1. Cd0.625Zn0.375Se/In0.1875Ga0.8125As0.25P0.75 heterojunction (substrate: InP(001)): ML-HSE06 with spin–orbit coupling (remark: this method failed a lab check) conduction-band edge of the second layer above that of the first layer 0.32 eV
2. WSi2 on 3C-SiC(001): ML-r2SCAN with HSE06 band edges (remark: this method failed a lab check) n-type barrier height 0.52 eV
3. CsCrAs2O7 (P2_1/c): ML-HSE06 hybrid DFT electronic contribution to the dielectric constant 3.10
4. Sc4In2O9 (P-3c1), Mg on In's site: ML-DD-RSH-CAM (remark: further charges may be stable) transition level ε(1-/0) measured from the VBM 1.65 eV
5. BaMg2Cu2 (P2_1/m): ML-r2SCAN meta-GGA intraband plasma frequency 3.82 eV
6. ordered Mg0.75Cd0.25BeSiS4 (P1): ML-r2SCAN+rVV10 ΔHf -1.05 eV/atom
7. Sr3Ti2Mo4P9O42 (P2_1/c): ML-r2SCAN+U (remark: without LO-TO splitting) top zone-centre optical mode 1214 cm-1
8. ZrPt4 (Imma): ML-r2SCAN meta-GGA rigidity modulus 91 GPa
9. NiIn8Te7Sb16 (Fmm2): ML-r2SCAN+rVV10 rigidity modulus 17.1 GPa
10. Zn0.875Mg0.125O/Zn0.625Mg0.375O heterojunction (substrate: Al0.5Ga0.5N(0001)): ML-HSE06 with spin–orbit coupling (remark: this method failed a lab check) conduction-band edge of the second layer above that of the first layer 0.35 eV
11. Li2Ta2Cr2In3Ga2Ru (P2_1): ML-r2SCAN meta-GGA ΔHf -0.12 eV/atom
12. Pd (100)/1L-ZrNCl junction: ML-r2SCAN+rVV10 rigid work of separation 0.57 J/m²
13. C16H15 (P-1): ML-r2SCAN meta-GGA me* 3.7 mₑ
14. Ag7Ge(111) (Fm-3m): ML-r2SCAN meta-GGA vacuum work function 4.48 eV
15. gold(I) sulfide (Au2S) (P4_32_12), Au self-interstitial: ML-DD-RSH-CAM (remark: further charges may be stable) transition level ε(0/1+) measured from the VBM 1.63 eV
16. YO2 (Pa-3): ML-r2SCAN meta-GGA me* 2.8 mₑ